Machine-learning estimates, not calculations

At the surrogate DFT-HSE06 level, Cu(i)–K(Al) in rhombohedral perovskite LaAlO3 (remark: shallow levels aren't counted) shows a donor level (0/+1) below E_c of 4.13 eV. At the ML-DFT-HSE06 level, Ge(Al)–Ga(N) in AlN (remark: shallow levels aren't counted) shows a transition level (+4/+5) below E_c of 5.25 eV. At the ML-DFT-HSE06 level, Cr(i)–Sn(In) in InP (remark: shallow levels aren't counted) shows a double donor level (+1/+2) below E_c of 0.7 eV. At the ML-predicted DFT-HSE06 level, Ge(Si)–Ga(C) in zinc-blende SiC (remark: shallow levels aren't counted) shows an acceptor level (−1/0) below E_c of 0.96 eV. At the surrogate DFT-HSE06 level, a vacancy of Al next to interstitial Cr in θ-Al2O3 [C2/m] (remark: shallow levels aren't counted) shows a triple donor level (+2/+3) below E_c of 6.05 eV. At the surrogate DFT-HSE06 level, Sb on Ga's site next to interstitial Li in wurtzite GaN [P63mc] (remark: shallow levels aren't counted) shows a transition level (+1/+3) below E_c of 0.38 eV. According to ML-predicted DFT-HSE06, Fe(Y)–Ca(Y) in cubic Y2O3 (remark: shallow levels aren't counted) has a triple acceptor level (−3/−2) below E_c of 0.06 eV. According to ML-estimated DFT-HSE06, W(In)–Na(Ga) in CuAu-type In0.5Ga0.5As (ordered alloy) (remark: shallow levels aren't counted) has a donor level (0/+1) below E_c of 0.25 eV. According to surrogate DFT-HSE06, Zn(La)–C(La) in hexagonal La2O3 (remark: shallow levels aren't counted) has a transition level (+4/+5) below E_c of 5.28 eV. At the ML-estimated DFT-HSE06 level, Ti on Be's site next to a vacancy of Be in wurtzite BeO [P63mc] (remark: shallow levels aren't counted) shows a double donor level (+1/+2) below E_c of 9.05 eV. According to estimated DFT-HSE06, V(Zr)–Sr(Zr) in monoclinic ZrO2 (remark: shallow levels aren't counted) has a transition level (−4/−2) below E_c of 3.01 eV. At the ML-predicted DFT-HSE06 level, Ge on Si's site next to Ti on Hf's site in HfSiO4 [I41/amd] (remark: shallow levels aren't counted) shows a transition level (−4/−3) below E_c of 0.11 eV. At the ML-predicted DFT-HSE06 level, V(F)–Si(Ca) in fluorite CaF2 (remark: shallow levels aren't counted) shows a triple acceptor level (−3/−2) below E_c of 0.55 eV. According to ML-DFT-HSE06, O(i)–K(i) in sinoite (Si2N2O) (remark: shallow levels aren't counted) has a donor level (0/+1) below E_c of 4.64 eV. At the ML-predicted DFT-HSE06 level, As on C's site next to F on C's site in C [Fd-3m] (remark: shallow levels aren't counted) shows a donor level (0/+1) below E_c of 3.55 eV. According to ML-DFT-HSE06, K(i)–V(O) in m-HfO2 (remark: shallow levels aren't counted) has a donor level (0/+1) below E_c of 0.87 eV.